Q: What does an ML model of a dielectric-dependent hybrid + SOC give for a β-Al0.25In0.5Ga1.25O3/β-Al0.75In0.25GaO3 heterostructure (substrate: β-Al0.25Ga1.75O3(001)) (remark: this method failed a lab check)?
A: The CBM of β-Al0.75In0.25GaO3 relative to β-Al0.25In0.5Ga1.25O3 is 0.66 eV.

Q: What does ML-DFT-r2SCAN give for sodium iodate [R3m]?
A: The estimated energy gap is 3.38 eV.